Estimated by a model fitted to DFT

hexagonal GeO$_2$, S-H pair (S$_{O}$–H$_{i}$) by ML-HSE -> pairing energy for S$_{O}$[0] + H$_{i}$[−] → (S$_{O}$-H$_{i}$)[−] (positive if bound) 0.6 eV
zincblende SiGe (F$\bar{4}$3m, cubic), O-Pd pair (O$_{Si}$–Pd$_{Si}$), atomically ordered alloy by ML-estimated HSE -> pairing energy for O$_{Si}$[0] + Pd$_{Si}$[−] → (O$_{Si}$-Pd$_{Si}$)[−] (positive if bound) 0.62 eV
3C-GaP, F-Ti pair (F$_{P}$–Ti$_{Ga}$) by surrogate HSE -> pairing energy for F$_{P}$[+] + Ti$_{Ga}$[+] → (F$_{P}$-Ti$_{Ga}$)[2+] (positive if bound) 0.46 eV
diamond-cubic Ge (Fd$\bar{3}$m, cubic), Be-Si pair (Be$_{Ge}$–Si$_{Ge}$) by estimated HSE -> pairing energy for Be$_{Ge}$[2−] + Si$_{Ge}$[0] → (Be$_{Ge}$-Si$_{Ge}$)[2−] (positive if bound) -0.11 eV
beta-Ga2O3 (C2/m), Be on Ga's site next to interstitial N by ML-predicted HSE -> pairing energy for Be$_{Ga}$[0] + N$_{i}$[2+] → (Be$_{Ga}$-N$_{i}$)[2+] (positive if bound) 1.49 eV
InGaZnO4 (P2/m), Hf on Zn's site next to Zn on O's site, an ordered alloy by ML-predicted HSE -> pairing energy for Hf$_{Zn}$[2+] + Zn$_{O}$[2−] → (Hf$_{Zn}$-Zn$_{O}$)[0] (positive if bound) 2.17 eV
4H-SiC, Sn-C pair (Sn$_{Si}$–C$_{i}$) by surrogate HSE -> pairing energy for E$_F$ = E$_v$ + E$_g$/2 (positive if bound) -0.01 eV
c-BN, Sn-Sr pair (Sn$_{B}$–Sr$_{B}$) by ML-HSE -> pairing energy for Sn$_{B}$[−] + Sr$_{B}$[−] → (Sn$_{B}$-Sr$_{B}$)[2−] (positive if bound) 0.23 eV
monoclinic HfO$_2$ (P2$_1$/c, monoclinic), Ca-Cu pair (Ca$_{Hf}$–Cu$_{Hf}$) by surrogate HSE -> pairing energy for Ca$_{Hf}$[2−] + Cu$_{Hf}$[2−] → (Ca$_{Hf}$-Cu$_{Hf}$)[4−] (positive if bound) -0.36 eV
zinc-blende InP (F-43m), O on P's site next to a vacancy of In by estimated HSE -> pairing energy for E$_F$ = E$_v$ + E$_g$/2 (positive if bound) 1.75 eV
rocksalt MgO, Ag-F pair (Ag$_{Mg}$–F$_{i}$) by ML-estimated HSE -> pairing energy for neutral pair from neutral constituents (positive if bound) 0.83 eV
HfZrO$_4$ (Pc, monoclinic), Ag-H pair (Ag$_{Zr}$–H$_{i}$), atomically ordered alloy by ML-predicted HSE -> pairing energy for E$_F$ = E$_v$ + E$_g$/2 (positive if bound) 1.14 eV
alpha-GaN, Zn-Ni pair (Zn$_{Ga}$–Ni$_{i}$) by estimated HSE -> pairing energy for Zn$_{Ga}$[−] + Ni$_{i}$[0] → (Zn$_{Ga}$-Ni$_{i}$)[−] (positive if bound) 0.34 eV
rutile SnO$_2$, Nb-Nb pair (Nb$_{Sn}$–Nb$_{Sn}$) by ML-predicted HSE -> pairing energy for neutral pair from neutral constituents (positive if bound) -0.18 eV
baddeleyite (ZrO$_2$), Ta-Be pair (Ta$_{Zr}$–Be$_{i}$) by surrogate HSE -> pairing energy for Ta$_{Zr}$[+] + Be$_{i}$[2+] → (Ta$_{Zr}$-Be$_{i}$)[3+] (positive if bound) -0.25 eV
quartz (SiO$_2$) (P3$_2$21, trigonal), K-Li pair (K$_{i}$–Li$_{i}$) by ML-HSE -> pairing energy for K$_{i}$[+] + Li$_{i}$[+] → (K$_{i}$-Li$_{i}$)[2+] (positive if bound) -1.02 eV